Surrogate-model predictions for possibly hypothetical materials:

an In<sub>0.25</sub>Ga<sub>0.75</sub>As<sub>0.0625</sub>Sb<sub>0.9375</sub>/In<sub>x</sub>Al<sub>1−x</sub>As (x = 0.375) heterostructure, (001) orientation, at the in-plane lattice constant of InP was studied in ML-HSE06+SOC (remark: this method failed a lab check), where its valence band discontinuity ΔE<sub>v</sub> (positive if higher in In<sub>0.25</sub>Ga<sub>0.75</sub>As<sub>0.0625</sub>Sb<sub>0.9375</sub>) equals 1.21 eV. an In<sub>x</sub>Al<sub>1−x</sub>P (x = 0.875)/In<sub>0.75</sub>Ga<sub>0.25</sub>As<sub>0.8125</sub>P<sub>0.1875</sub> heterostructure, (001) orientation, at the in-plane lattice constant of In<sub>0.625</sub>Al<sub>0.375</sub>As was studied in ML-HSE06+SOC (remark: this method failed a lab check), where its valence band discontinuity ΔE<sub>v</sub> (positive if higher in In<sub>0.875</sub>Al<sub>0.125</sub>P) equals -0.37 eV. Within ML-HSE06+SOC, an In<sub>0.3125</sub>Al<sub>0.125</sub>Ga<sub>0.5625</sub>N/Al<sub>x</sub>Ga<sub>1−x</sub>N (x = 0.5625) heterostructure, (10−10) orientation, at the in-plane lattice constant of AlN (remark: this method failed a lab check) is found to have a valence band discontinuity ΔE<sub>v</sub> (positive if higher in In<sub>0.3125</sub>Al<sub>0.125</sub>Ga<sub>0.5625</sub>N) of 0.78 eV. an InP/GaAs<sub>1−x</sub>Sb<sub>x</sub> (x = 0.0625) heterostructure, (001) orientation, at the in-plane lattice constant of InP was studied in ML-HSE06+SOC (remark: this method failed a lab check), where its valence band discontinuity ΔE<sub>v</sub> (positive if higher in InP) equals -0.65 eV. a GaSb/In<sub>0.25</sub>Al<sub>0.75</sub>As<sub>0.1875</sub>Sb<sub>0.8125</sub> heterostructure, (001) orientation, at the in-plane lattice constant of In<sub>0.0625</sub>Al<sub>0.9375</sub>Sb was studied in ML-HSE06+SOC (remark: this method failed a lab check), where its valence band discontinuity ΔE<sub>v</sub> (positive if higher in GaSb) equals 0.45 eV. GaAs/Al0.625Ga0.375As on In0.1875Ga0.8125P(001) was studied in ML-HSE06+SOC (remark: this method failed a lab check), where its valence band discontinuity ΔE<sub>v</sub> (positive if higher in GaAs) equals 0.37 eV. In0.5625Al0.4375As/In0.125Al0.3125Ga0.5625Sb on InAs0.9375Sb0.0625(001) was studied in ML-HSE06+SOC (remark: this method failed a lab check), where its valence band discontinuity ΔE<sub>v</sub> (positive if higher in In<sub>0.5625</sub>Al<sub>0.4375</sub>As) equals -0.61 eV. Within ML-HSE06+SOC, an Al<sub>x</sub>Ga<sub>1−x</sub>As (x = 0.4375)/Si<sub>0.09375</sub>Ge<sub>0.78125</sub>Sn<sub>0.125</sub> heterostructure, (001) orientation, at the in-plane lattice constant of Si<sub>0.5</sub>Ge<sub>0.5</sub> (remark: this method failed a lab check) is found to have a valence band discontinuity ΔE<sub>v</sub> (positive if higher in Al<sub>0.4375</sub>Ga<sub>0.5625</sub>As) of -1.02 eV. Within ML-HSE06+SOC, an In<sub>x</sub>Al<sub>1−x</sub>P (x = 0.25)/In<sub>0.125</sub>Al<sub>0.6875</sub>Ga<sub>0.1875</sub>P heterostructure, (001) orientation, at the in-plane lattice constant of GaAs (remark: this method failed a lab check) is found to have a valence band discontinuity ΔE<sub>v</sub> (positive if higher in In<sub>0.25</sub>Al<sub>0.75</sub>P) of -0.08 eV. an In<sub>x</sub>Al<sub>1−x</sub>As (x = 0.625)/InP heterostructure, (001) orientation, at the in-plane lattice constant of In<sub>0.8125</sub>Al<sub>0.1875</sub>P was studied in ML-HSE06+SOC (remark: this method failed a lab check), where its valence band discontinuity ΔE<sub>v</sub> (positive if higher in In<sub>0.625</sub>Al<sub>0.375</sub>As) equals 0.32 eV. GaAs0.125P0.875/In0.0625Al0.5625Ga0.375As0.875P0.125 on InSb(110) was studied in ML-HSE06+SOC (remark: this method failed a lab check), where its valence band discontinuity ΔE<sub>v</sub> (positive if higher in GaAs<sub>0.125</sub>P<sub>0.875</sub>) equals 0.14 eV. InP/In0.0625Al0.9375Sb on GaSb(110) was studied in ML-HSE06+SOC (remark: this method failed a lab check), where its valence band discontinuity ΔE<sub>v</sub> (positive if higher in InP) equals -0.58 eV. a Si<sub>1−x</sub>Pb<sub>x</sub> (x = 0.21875)/GaAs heterostructure, (001) orientation, at the in-plane lattice constant of Ge was studied in ML-HSE06+SOC (remark: this method failed a lab check), where its valence band discontinuity ΔE<sub>v</sub> (positive if higher in Si<sub>0.78125</sub>Pb<sub>0.21875</sub>) equals 0.15 eV. Within ML-HSE06+SOC, a GaAs/Si heterostructure, (001) orientation, at the in-plane lattice constant of InAs (remark: this method failed a lab check) is found to have a valence band discontinuity ΔE<sub>v</sub> (positive if higher in GaAs) of 0.07 eV. a MgS<sub>1−x</sub>Te<sub>x</sub> (x = 0.6875)/In<sub>0.25</sub>Al<sub>0.75</sub>As<sub>0.375</sub>Sb<sub>0.625</sub> heterostructure, (001) orientation, at the in-plane lattice constant of GaSb was studied in ML-HSE06+SOC (remark: this method failed a lab check), where its valence band discontinuity ΔE<sub>v</sub> (positive if higher in MgS<sub>0.3125</sub>Te<sub>0.6875</sub>) equals -1.13 eV. In0.5Al0.5P/In0.0625Al0.875Ga0.0625As on GaAs(001) was studied in ML-HSE06+SOC (remark: this method failed a lab check), where its valence band discontinuity ΔE<sub>v</sub> (positive if higher in In<sub>0.5</sub>Al<sub>0.5</sub>P) equals -0.33 eV.